Approximate values from a learned model for known or invented materials (not first-principles results):

Compound  Space group  System  Functional  Remark  Result
trigonal SrLa$_8$InN$_6$  P3m1, No. 156  -  ML-r2SCAN+rVV10  -  estimated band gap 0.0 eV
monoclinic K$_3$TlBi$_2$S$_6$  C2/m, No. 12  neutral sulfur vacancy, S-rich  ML-r2SCAN+rVV10  -  formation energy 1.6 eV
NbGa$_3$(101) contact to Hf$_2$N$_2$S(0001)  -  -  ML-r2SCAN+rVV10 with HSE06 band edges  this method failed a lab check  electron barrier 0.1 eV
Cr3Cu4Te2Se3  P4/mmm  -  ML-r²SCAN  -  shear modulus 24 GPa
monoclinic CdZn$_2$Si$_3$As$_6$  C2, No. 5  -  ML-r²SCAN  -  electronic permittivity by r2SCAN 11
orthorhombic K$_2$CrCl$_5$·H$_2$O  Pnma, No. 62  -  ML-r2SCAN+U and HSE06  -  static dielectric constant 5.7
tetragonal Tb$_2$Ge$_2$O$_5$S$_2$  I4/mmm, No. 139  oxygen on the sulfur site, defect formation energy minimized over growth conditions  ML-r2SCAN with HSE06 band edges  further charges may be stable  formation energy with Fermi level in mid gap 1.2 eV
calcium fluoride (110)/strontium titanate (110)  -  -  ML-r2SCAN+rVV10 with HSE06 band edges  -  valence offset (film less substrate) -3.1 eV
orthorhombic LaMn$_2$O$_5$  Pbam, No. 55  -  ML-r2SCAN+U and HSE06  -  static dielectric constant 15
AlGaAs (62.5% Al)/aluminum arsenide heterojunction, coherently strained to (001)-oriented GaSb  -  -  ML-HSE06 + SOC  this method failed a lab check  electron barrier from the first layer into the second 0.0 eV
(Ba,La)O$_x$-inserted amorphous SiO$_2$/HfO$_2$ (inserted cations: 75% Ba, 25% La)  -  -  ML-r²SCAN  a learned potential made the glass; this method failed a lab check; the HfO2 is largely crystalline  threshold shift -1.21 V
Ba3Co2Sb4  C2/m  (001) surface  ML-r2SCAN+rVV10  -  surface energy 0.6 J/m²